InGaO (P2₁/c) by ML-PBEsol+U => static εr 23.0
WMo2Te4Se2 (P3m1) by ML-r2SCAN and r2SCAN+rVV10 => static εr 14.4